Estimates, from a fitted model

Columns: ML-estimated Debye temperature [K]; ML-estimated Hill shear modulus [GPa]
ClRb2: 108, 2.71
Ce2.82Gd0.18Co2B2N2.9: 389, 78
Al5IrY: 463, 76
InPt2Zr (Fm-3m): 192, 35.1
O12Pt2Sr5: 351, 47.0
Fe6MgS10Sn3: 289, 27.8
I0.6Mg0.4Ga2: 216, 19.3
KSiTe2: 149, 9.9
Ga3La: 287, 39.4
Cl3Nb2Si3 (I4/mcm): 359, 42.0
Sm2NiO4: 389, 73
Al1.01Co0.495Mg0.4554Cd0.0396: 494, 63
Al0.81Si0.09Sb0.84Se: 219, 17.7
BaBi2Zn2: 182, 20.2
TmCr6Ge6: 468, 86
Zr2Fe0.58Ni0.42: 236, 26.1
NiPTa: 403, 102
Sr0.0534Ba0.8366Ir4P12 (Im-3): 398, 91
P4Si4Sr3: 380, 37.8
Sn5Au: 158, 14.6
Cu8Sn4Y3 (P63mc): 310, 47.6
H36CuC4B12Br2O32: 366, 12.3
AuNdP (P63mc): 264, 46.2
GaTa3: 243, 69
Bi10Sr12Ti: 157, 17.9
Ni2GeBi: 229, 37.2
Ho0.3Ba0.7Pd3Zn: 251, 39.3
As4Cu3Eu2Zn: 243, 33.2
IrMg3Sn: 297, 41.5
YV2Cd10: 219, 33.3
Sn0.91In0.09S: 218, 18.8
Bi0.6Sn1.4Pd: 192, 27.1